Estimated by a model fitted to DFT

Q: What does ML-r²SCAN+rVV10 give for a tetragonal CuAu (110)/cubic AlAs (111)A junction (remark: this method failed a lab check: work of separation)?
A: The ideal work of separation is 1.6 J m⁻².

Task: estimate the ML-r²SCAN+rVV10 result for a Ca (001)/tungsten carbide-type MoC (10−10) stack (remark: this method has passed no lab check, and failed one on pairs that react).
Answer: ideal work of separation 2.8 J m⁻²

Q: What does ML-r²SCAN+rVV10 give for a B35 CoSn (10-10)/rhombohedral As (0001) junction?
A: The ideal work of separation is 1.4 J m⁻².

Q: What does ML-r²SCAN+rVV10 give for an orthorhombic Y₄C₅ (010)/rhombohedral Sb (01-15) junction?
A: The ideal work of separation is 1.4 J m⁻².

Task: estimate the ML-r²SCAN+rVV10 result for a CuAu-I-type MnPt (001)/tetragonal MoO₂ (100) junction.
Answer: ideal work of separation 2.3 J m⁻²

Q: What does ML-r²SCAN+rVV10 give for P21/c Ca3WO6(010) on Cmc21 Sr2Nb2O7(010)?
A: The ideal work of separation is 1.2 J m⁻².

Task: estimate the ML-r²SCAN+rVV10 result for Fm-3m Co(100) on I4/mmm WSi2(001).
Answer: ideal work of separation 4.1 J m⁻²

Q: What does ML-r²SCAN+rVV10 give for a Ce (001)/wurtzite-type AlN (11−20) stack (remark: this method failed its lab check)?
A: The ideal work of separation is 2.2 J m⁻².

Q: What does ML-r²SCAN+rVV10 give for a cubic Fe (111)/L12 VRh₃ (111) junction?
A: The ideal work of separation is 4.3 J m⁻².

Q: What does ML-r²SCAN+rVV10 give for a cubic YPt₃ (100)/TaN (11-20) (P-62m) junction?
A: The ideal work of separation is 2.7 J m⁻².

Task: estimate the ML-r²SCAN+rVV10 result for a full-Heusler Co₂FeSi (110)/tetragonal ZnF₂ (110) junction (remark: this method failed a lab check: work of separation).
Answer: ideal work of separation 0.8 J m⁻²

Task: estimate the ML-r²SCAN+rVV10 result for a monoclinic BiScO₃ (010)/cubic GaAs (110) junction.
Answer: ideal work of separation 1 J m⁻²